According to an ML model of the study of adsorption in HSE06 (starting from r2SCAN's structures), the (031) facet of orthorhombic cesium scandium thorium telluride (CsSc<sub>2</sub>ThTe<sub>2</sub>) (Amm2) has a HSE06 adsorption energy of H of -0.98 eV.

According to ML-r2SCAN meta-GGA, amorphous Hf57Co43 oxide (remark: a learned potential made the glass) has a DC dielectric constant of 17.9.